# Learned estimates of DFT results (not calculations)

At the ML-r2SCAN level, U and Br on each other's sites in LiUO3Br (space group Imma) (charge: 0) shows an energy required to interchange two atoms on nearby lattice sites of 6.11 eV.
At the ML-r2SCAN level, one palladium and one rhodium atom with their lattice sites swapped in RhPd6Ni (space group No. 225) (charge: 0) shows an energy required to interchange two atoms on nearby lattice sites of -0.10 eV.
At the ML-r2SCAN+rVV10 level, Bi and Te on each other's sites in Bi3Te2S (space group P-3m1) (charge: 0) shows an energy required to interchange two atoms on nearby lattice sites of -0.01 eV.
According to ML-r2SCAN, one cobalt and one hafnium atom with their lattice sites swapped in CoHfAs (space group No. 62) (charge: 0) has an energy required to interchange two atoms on nearby lattice sites of 3.64 eV.
At the ML-r2SCAN+U level, one molybdenum and one zinc atom with their lattice sites swapped in MoZn2O5 (space group No. 40) (charge: 0) shows an energy required to interchange two atoms on nearby lattice sites of 2.88 eV.
At the ML-r2SCAN level, one magnesium and one mercury atom with their lattice sites swapped in HgMg2O3 (space group No. 12) (charge: 0) shows an energy required to interchange two atoms on nearby lattice sites of 0.87 eV.
At the ML-r2SCAN level, one tantalum and one nickel atom with their lattice sites swapped in NiTa (space group No. 123) (charge: 0) shows an energy required to interchange two atoms on nearby lattice sites of 1.74 eV.
At the ML-r2SCAN level, one silicon and one niobium atom with their lattice sites swapped in Co2Nb3Sc2Si2 (space group No. 194) (charge: 0) shows an energy required to interchange two atoms on nearby lattice sites of 1.50 eV.
At the ML-r2SCAN level, Rh and V on each other's sites in VRh3 (space group Pm-3m) (charge: 0) shows an energy required to interchange two atoms on nearby lattice sites of 1.66 eV.
According to ML-r2SCAN, one rhodium and one bismuth atom with their lattice sites swapped in Bi2Rh3 (space group No. 62) (charge: 0) has an energy required to interchange two atoms on nearby lattice sites of 2.52 eV.
According to ML-r2SCAN+rVV10, one germanium and one silicon atom with their lattice sites swapped in GeSiTe3 (space group No. 162) (charge: 0) has an energy required to interchange two atoms on nearby lattice sites of 0.38 eV.
According to ML-r2SCAN, one aluminum and one iridium atom with their lattice sites swapped in AlIr2 (space group No. 62) (charge: 0) has an energy required to interchange two atoms on nearby lattice sites of 1.38 eV.
According to ML-r2SCAN, one vanadium and one aluminum atom with their lattice sites swapped in V3AlNa8O11 (space group No. 47) (charge: 0) has an energy required to interchange two atoms on nearby lattice sites of 0.60 eV.
According to ML-r2SCAN, one indium and one nickel atom with their lattice sites swapped in Bi4Ni3In2Ca3 (space group No. 163) (charge: 0) has an energy required to interchange two atoms on nearby lattice sites of 1.72 eV.
According to ML-r2SCAN, one silver and one indium atom with their lattice sites swapped in InAgS2 (space group No. 33) (charge: 0) has an energy required to interchange two atoms on nearby lattice sites of 1.09 eV.
According to ML-r2SCAN+U, one magnesium and one oxygen atom with their lattice sites swapped in RuMg3O5 (space group No. 2) (charge: 0) has an energy required to interchange two atoms on nearby lattice sites of 8.18 eV.